Machine-learning estimates, not calculations

compound, functional, remark, work of separation [J/m²]
film of Nb4N5(001) on HfH2(112), ML-predicted r2SCAN+rVV10, -, 2.8
Y(0001)/Si3N4(0001) (β-silicon nitride type) interface, ML-predicted r2SCAN+rVV10, this method failed its lab check, 3.1